a-Se0.86Sb0.08Ge0.06
functional: ML-r²SCAN+rVV10
remark: a learned potential made the glass
per-atom formation energy: 0.00 eV atom⁻¹

YCu4Al8(100) surface in I4/mmm, tetragonal
functional: ML-RPBE
chlorine adsorption energy calculated with the RPBE functional: -1.56 eV

Ti2Zn2NO4 in Pm, monoclinic
functional: ML-r²SCANh
ε(0): 22.9

Al0.7Si0.19P0.11 amorphous alloy
functional: ML-r2SCAN
remark: a learned potential made the glass
mass density (ρ): 3.26 g/cc